Properties predicted by machine learning for possibly hypothetical materials

triclinic ZnGaF₅ (P1̄), (100) slab, from the bulk band edges by ML-HSE06 -> valence band maximum below the vacuum level 11.07 eV
Ba2PdF6 (Cmce), (100) surface, from the bulk band edges by ML-HSE06 -> valence band maximum below the vacuum level 8.05 eV
orthorhombic Cu₂CdGeSe₂Te₂ (Fmm2), (010) slab, from the bulk band edges by ML-HSE06 -> valence band maximum below the vacuum level 5.56 eV
tetragonal Ag₂PbMgS₄ (I4̄), (120) slab, from the bulk band edges by ML-HSE06 -> valence band maximum below the vacuum level 6.46 eV
monoclinic MnHgPt₃O₉ (P2), (101̄) slab, from the bulk band edges by ML-r2SCAN+U -> valence band maximum below the vacuum level 6.58 eV
trigonal AlSnSbO₆ (P3̄1c), (101̄1) slab, from the bulk band edges by ML-r²SCAN -> valence band maximum below the vacuum level 8.01 eV
Sr2Fe3O8 (C2/m), (110) surface, from the bulk band edges by ML-HSE06 -> valence band maximum below the vacuum level 5.57 eV
monoclinic SnTiO₃ (P2/c), (021) slab, from the bulk band edges by ML-r²SCAN -> valence band maximum below the vacuum level 5.79 eV
SrNb(PO4)2 (C2/m), (001) surface, from the bulk band edges by ML-HSE06 -> valence band maximum below the vacuum level 3.42 eV
TlEuMo2O8 (P4/nnc), (100) surface, from the bulk band edges by ML-r²SCAN -> valence band maximum below the vacuum level 7.21 eV
BaMgPdO4 (Imma), (101) surface, from the bulk band edges by ML-r2SCAN+U -> valence band maximum below the vacuum level 2.68 eV
Zn4TiN4 (P-1), (10-1) surface, from the bulk band edges by ML-HSE06 -> valence band maximum below the vacuum level 5.01 eV
monoclinic CaBr·2H₂O (P2₁/c), (100) slab, from the bulk band edges by ML-r2SCAN+rVV10 -> valence band maximum below the vacuum level 6.70 eV
RaTiO3 (P63/mmc), (10-10) surface, from the bulk band edges by ML-r2SCAN+U -> valence band maximum below the vacuum level 4.11 eV
monoclinic Ga₄O₅ (Pc), (210) slab, from the bulk band edges by ML-HSE06 -> valence band maximum below the vacuum level 6.65 eV
NaNb13O33 (C2/m), (100) surface, from the bulk band edges by ML-HSE06 -> valence band maximum below the vacuum level 7.34 eV
BaAg2GeSe3S (Cm), (110) surface, from the bulk band edges by ML-HSE06 -> valence band maximum below the vacuum level 4.10 eV
orthorhombic Y₃NbO₇ (C222₁), (011) slab, from the bulk band edges by ML-r2SCAN+rVV10 -> valence band maximum below the vacuum level 6.50 eV
monoclinic Mg₂Ge₂AsP₃ (C2), (001) slab, from the bulk band edges by ML-r²SCAN -> valence band maximum below the vacuum level 4.72 eV
ZrSeN2 (P21/m), (101) surface, from the bulk band edges by ML-r2SCAN+rVV10 -> valence band maximum below the vacuum level 5.26 eV
MgCa2F8 (C2/m), (001) surface, from the bulk band edges by ML-HSE06 -> valence band maximum below the vacuum level 10.21 eV
monoclinic Rb₂Mn₃O₄ (C2/c), (201̄) slab, from the bulk band edges by ML-HSE06 -> valence band maximum below the vacuum level 3.03 eV
monoclinic TiPb₂S₄ (C2/m), (100) slab, from the bulk band edges by ML-r2SCAN+rVV10 -> valence band maximum below the vacuum level 4.63 eV
rhombohedral GaAlF₆ (R3̄), (011̄2) slab, from the bulk band edges by ML-HSE06 -> valence band maximum below the vacuum level 12.06 eV
triclinic SbSeS₅ (P1), (001) slab, from the bulk band edges by ML-HSE06 -> valence band maximum below the vacuum level 5.95 eV
orthorhombic stannous sulfate (Cmcm), (010) slab, from the bulk band edges by ML-r2SCAN+U -> valence band maximum below the vacuum level 7.10 eV
triclinic AgAlGeSe₄ (P1), (101) slab, from the bulk band edges by ML-r²SCAN -> valence band maximum below the vacuum level 6.05 eV
Rb2SiH2F4 (C2/m), (113) surface, from the bulk band edges by ML-HSE06 -> valence band maximum below the vacuum level 7.44 eV
monoclinic Be₃Cd₃Se₅S (C2/m), (131) slab, from the bulk band edges by ML-HSE06 -> valence band maximum below the vacuum level 6.27 eV
monoclinic ZnF₃ (C2/c), (531̄) slab, from the bulk band edges by ML-r2SCAN+U -> valence band maximum below the vacuum level 9.67 eV
monoclinic AgSCP (C2/c), (010) slab, from the bulk band edges by ML-HSE06 -> valence band maximum below the vacuum level 5.90 eV
KRb3Y4Te6S2 (R-3m), (0001) surface, from the bulk band edges by ML-HSE06 -> valence band maximum below the vacuum level 1.84 eV